Estimated by a model fitted to DFT

ML-predicted HSE06 gives K at an interstitial site in the first coordination shell of Sn occupying one Ge site in α-quartz GeO2 (P3121) (remark: shallow levels aren't counted) a ε(+1/-1) referenced to the valence band edge of 4.24 eV.

surrogate HSE06 predicts that a complex of Nb on the Ga sublattice and W at a site normally held by Ga at nearest-neighbour separation in β-Ga2O3 (C2/m) (remark: shallow levels aren't counted) has a +4/+3 ionization level above the VBM of 1.72 eV.

surrogate HSE06 gives the first-neighbour pair formed by Ba at a site normally held by Si and P occupying one Si site in 4H-SiC (remark: shallow levels aren't counted) a +1/0 charge-state transition energy above the VBM of 1.05 eV.

ML-predicted HSE06 gives tin in place of one silicon atom next to tin replacing a silicon atom in beta-Si3N4 (P63/m) (remark: shallow levels aren't counted) a thermodynamic charge transition level (0/-2) from the valence band of 4.11 eV.

ML-HSE06 gives Be at a site normally held by In and N at a site normally held by O on neighbouring sites in cubic In2O3 (remark: shallow levels aren't counted) a ε(+2/+1) above the valence band maximum of 2.01 eV.

ML-estimated HSE06 predicts that an interstitial F atom as a nearest neighbour of the Fe_Hf substitutional defect in monoclinic HfO2 (remark: shallow levels aren't counted) has a -2/-3 level relative to the VBM of 3.55 eV.

ML-HSE06 predicts that interstitial N next to interstitial Ni in monoclinic ZrO2 (P21/c) (remark: shallow levels aren't counted) has a E(+3/+2) − E_VBM of 1.95 eV.

surrogate HSE06 predicts that the nearest-neighbour configuration of a single Zn atom replacing Ti and Zn at a site normally held by Ti in rutile TiO2 (P42/mnm) (remark: shallow levels aren't counted) has a ε(0/-1) − E_V of 0.7 eV.

ML-HSE06 predicts that a pair made of the vanadium interstitial and N-site F in hexagonal BN (remark: shallow levels aren't counted) has a (+/2+) double donor level above the valence band of 1.26 eV.

ML-HSE06 gives a complex of Nb substituting for Al and the Al vacancy in θ-Al2O3 (remark: shallow levels aren't counted) a -1/-2 charge-state transition energy above the VBM of 4.74 eV.

estimated HSE06 gives a single As atom replacing O in the first coordination shell of the Na-on-Mg substitution in MgO (Fm-3m) (remark: shallow levels aren't counted) a position of the +4/+3 level above the VBM of 0.85 eV.

ML-HSE06 gives substitutional Ga on the Zr site in the first coordination shell of substitutional Mn on the Hf site in Hf0.5Zr0.5O2 in hafnia's polar orthorhombic form, with Hf and Zr in alternate (001) planes (remark: shallow levels aren't counted) a location of ε(+3/+2) above the valence band edge of 0.29 eV.

ML-HSE06 predicts that the first-neighbour pair formed by interstitial Li and a vacancy left by a missing Ga atom in wurtzite GaN (P63mc) (remark: shallow levels aren't counted) has a position of the +1/0 level above the VBM of 0.67 eV.

ML-estimated HSE06 gives interstitial Fe next to interstitial Si in silicon (remark: shallow levels aren't counted) a transition level above valence band (+1/0) of 0.44 eV.

ML-predicted HSE06 predicts that a complex of substitutional Ge on the Si sublattice and a Si_Zr substitution in zircon, ZrSiO4 (remark: shallow levels aren't counted) has an energy of the +1/0 transition above the valence band top of 0.59 eV.

ML-HSE06 predicts that a complex of Mg substituting for Ga and Ti on the Ga sublattice at nearest-neighbour separation in InGaZnO4 (P2/m) (an ordered alloy) (remark: shallow levels aren't counted) has a transition level above valence band (+1/0) of 0.06 eV.